Surrogate-model predictions

rutile SnO₂, interstitial N (Nᵢ) diffusion, q=-3 | ML-HSE06 | migration barrier: 1.46 eV
monoclinic Ga₂O₃, O interstitial neighboring B on the Ga site (Oᵢ–B_Ga) | surrogate HSE06 | association energy (> 0 is attractive) for B_Ga• + Oᵢ• → (B_Ga–Oᵢ)••: 0.94 eV
ceria (CeO₂) [Fm3̄m], Sn on the Ce site neighboring Se on the O site (Sn_Ce–Se_O) | ML-predicted HSE06 | association energy (> 0 is attractive) for neutral defects: 0.86 eV
monoclinic ZrO₂, W on the Zr site neighboring La on the Zr site (W_Zr–La_Zr) | ML-HSE06 | association energy (> 0 is attractive) for La_Zr′ + W_Zr× → (La_Zr–W_Zr)′: 0.18 eV
zinc-blende SiGe, Sn on the Si site neighboring Bi on the Si site (Sn_Si–Bi_Si), modeled as an ordered alloy | ML-estimated HSE06 | association energy (> 0 is attractive) for Bi_Si• + Sn_Si× → (Bi_Si–Sn_Si)•: -0.06 eV
tetragonal GeO₂, H at an interstitial site neighboring Cd on the Ge site (Hᵢ–Cd_Ge) | ML-predicted HSE06 | association energy (> 0 is attractive) for Cd_Ge× + Hᵢ• → (Cd_Ge–Hᵢ)•: 0.57 eV
rhombohedral LaAlO₃ [R3̄c], Mg on the Al site neighboring Ge on the Al site (Mg_Al–Ge_Al) | ML-HSE06 | association energy (> 0 is attractive) for Ge_Al• + Mg_Al× → (Ge_Al–Mg_Al)•: 0.11 eV
monoclinic HfO₂ [P2₁/c], N on the O site neighboring Be on the Hf site (N_O–Be_Hf) | estimated HSE06 | association energy (> 0 is attractive) for Be_Hf′′ + N_O•• → (Be_Hf–N_O)×: 2.54 eV
zinc-blende GaAs, interstitial C (Cᵢ) diffusion, q=+2 | ML-r2SCAN | migration barrier: 1 eV
hexagonal GaN, Ga interstitial neighboring Be at an interstitial site (Gaᵢ–Beᵢ) | ML-HSE06 | association energy (> 0 is attractive) for Fermi level at the conduction band minimum: 0.7 eV
2H-WS₂, Be on the W site neighboring Al on the W site (Be_W–Al_W) | ML-HSE06 | association energy (> 0 is attractive) for Al_W′ + Be_W′ → (Al_W–Be_W)′′: 0.35 eV
BN [F4̄3m], H at an interstitial site neighboring La on the B site (Hᵢ–La_B) | surrogate HSE06 | association energy (> 0 is attractive) for La_B× + Hᵢ′ → (La_B–Hᵢ)′: 0.81 eV
alpha-Ge, Be at an interstitial site neighboring a vacancy (Beᵢ–V_Ge) | ML-estimated HSE06 (remark: shallow levels aren't counted) | (0/-1) acceptor level above the valence band: 0.21 eV
wurtzite ZnO [P6₃mc], Zr on the Zn site neighboring Cl on the O site (Zr_Zn–Cl_O) | estimated HSE06 | association energy (> 0 is attractive) for neutral defects: -1.27 eV
zinc-blende AlAs, interstitial W (Wᵢ) diffusion, q=+4 | estimated r2SCAN | migration barrier: 1.78 eV
α-quartz SiO₂ [P3₂21], Ca on the Si site neighboring C on the Si site (Ca_Si–C_Si) | ML-HSE06 (remark: shallow levels aren't counted) | (0/-1) acceptor level above the valence band: 2.48 eV
ZrSiO4 [I41/amd], Re on Zr's site next to interstitial Ni | surrogate HSE06 | association energy (> 0 is attractive) for Re_Zr′′ + Niᵢ′ → (Re_Zr–Niᵢ)′′′: 1.24 eV
diamond-cubic Si, vacancy-assisted diffusion of substitutional Bi on Si sites, q=0 | estimated HSE06 | migration barrier: 1.98 eV
wurtzite AlN [P63mc], Si on Al's site next to interstitial Ni | ML-predicted HSE06 | association energy (> 0 is attractive) for Si_Al• + Niᵢ• → (Si_Al–Niᵢ)••: -0.61 eV
fluorite CaF₂, Be at an interstitial site neighboring As on the F site (Beᵢ–As_F) | ML-HSE06 (remark: shallow levels aren't counted) | (+4/+2) transition level above the valence band: 2.5 eV
4H-SiC [P63mc], Al on C's site next to interstitial O | surrogate HSE06 (remark: shallow levels aren't counted) | (+2/+1) double donor level above the valence band: 0.46 eV
tetragonal SrTiO₃, interstitial Ni (Niᵢ) diffusion, q=+3 | ML-estimated HSE06 | migration barrier: 2.18 eV
ZB InP, C on the P site neighboring B on the In site (C_P–B_In) | ML-HSE06 (remark: shallow levels aren't counted) | (+2/-1) transition level above the valence band: 0.04 eV
cubic In₂O₃, C at an interstitial site neighboring Y on the In site (Cᵢ–Y_In) | ML-predicted HSE06 (remark: shallow levels aren't counted) | (+2/+1) double donor level below the conduction band: 0.23 eV